Rough figures, taken from calculations and perturbed at random

approximate HSE06 hybrid DFT gives the C–Ge complex (C_Si–Ge_Si) in diamond cubic silicon an E_bind (energy cost of separating the pair) for neutral defects of -0.06 eV.
approximate HSE06 hybrid DFT predicts that the In–La complex (In_Hf–La_Hf) in monoclinic hafnium oxide has an E_bind (energy cost of separating the pair) for (In_Hf-La_Hf)′′ from In_Hf′ + La_Hf′ of -0.01 eV.
approximate HSE06 hybrid DFT predicts that C on Si's site next to F on C's site in 4H-SiC (P63mc) has an E_bind (energy cost of separating the pair) for (C_Si-F_C)′′′ from C_Si× + F_C′ + 2 e⁻ of 2.08 eV.